Surrogate-model predictions

Formula & Functional & Remark & Work of separation (WoS) [J/m²] \\
\hline
rhombohedral BaSnF6 (01-12)/SiO2 (100) [I-42d] junction & ML-estimated r2SCAN+rVV10 & - & 2.16 \\
tetragonal NbP(001) on top of orthorhombic NbB(010) & ML-estimated r2SCAN+rVV10 & - & 4.08 \\
B2 NdCd(110) on top of α-B$_6$O(01-12) & ML-estimated r2SCAN+rVV10 & this method failed a lab check: work of separation & 2.9 \\
3C-Ag(110) on top of pyrochlore Lu$_2$Sn$_2$O$_7$(110) & ML-estimated r2SCAN+rVV10 & this method failed a lab check: work of separation & 0.91 \\
CsCl-type VTc(111) on top of face-centered cubic Au(100) & ML-estimated r2SCAN+rVV10 & - & 3.54 \\
hexagonal Ti$_2$AlC(0001) on top of cubic YH$_2$(111) & ML-estimated r2SCAN+rVV10 & - & 2.27 \\
orthorhombic ZrPtGe(100) on top of 3C-Ag(110) & ML-estimated r2SCAN+rVV10 & - & 2.61 \\
orthorhombic Rh$_2$S$_3$(100) on top of tetragonal AgGaSe$_2$(101) & ML-estimated r2SCAN+rVV10 & - & 0.63 \\
orthorhombic Ta$_5$B$_6$(010) on top of cubic MgS(100) & ML-estimated r2SCAN+rVV10 & this method failed a lab check: work of separation & 0.66 \\
cubic Ir(111) on top of tetragonal InBi(102) & ML-estimated r2SCAN+rVV10 & - & 2.36 \\
cubic Ca(111) on top of MgCu2-type HfMo$_2$(110) & ML-estimated r2SCAN+rVV10 & - & 2.23 \\
cubic TmAu(111) on top of rhombohedral SrSn$_2$As$_2$(0001) & ML-estimated r2SCAN+rVV10 & - & 1.57 \\
C49 ZrSi$_2$(021) on top of trigonal Ag$_2$F(10-10) & ML-estimated r2SCAN+rVV10 & - & 2.07 \\
P-6m2 ZrTe(10-10) on Pnma PtSi(100) & ML-estimated r2SCAN+rVV10 & - & 0.82 \\
rhombohedral PtTe(0001) on top of bct In(101) & ML-estimated r2SCAN+rVV10 & - & 0.71 \\
cubic SrS(100) on top of rhombohedral LaCuO$_2$(01-12) & ML-estimated r2SCAN+rVV10 & - & 0.64 \\